Output of a DFT surrogate for materials that may not exist (not simulated directly).

ML-r2SCAN+rVV10 with HSE06 band edges run on trigonal Mg4Ta2O9(0001) covered by tetragonal AgInSe2(103) finished: valence offset (film less substrate) = 1.86 eV
ML-r2SCAN+rVV10 with HSE06 band edges run on trigonal Ba3MgNb2O9(0001) covered by cubic NaH(100) finished: valence offset (film less substrate) = 1.24 eV